These calculated values have been blurred a little, so none is exact

alpha-quartz SiO₂ [P3₂21], fluorine atom occupying an oxygen lattice site paired with a carbon atom occupying an oxygen lattice site (F_O–C_O)
functional: approximate DFT-HSE06
remark: the host may rearrange around C_O–F_O(+3); C_O–F_O(+3) may not be converged; C_O–F_O(+1) has rearranged away from the named sites
E(3+/+) - E_VBM: 1.24 eV

m-HfO₂, fluorine interstitial paired with a barium atom occupying a hafnium lattice site (Fᵢ–Ba_Hf)
functional: approximate DFT-HSE06
remark: Ba_Hf–F_i can rearrange into a lower defect
E(0/−) - E_VBM: 1.23 eV